Approximate values from a learned model for real and hypothetical materials (not calculations).

Os on β-Ga2O3(010) | ML-r2SCAN meta-GGA | interface energy: 3.39 J/m²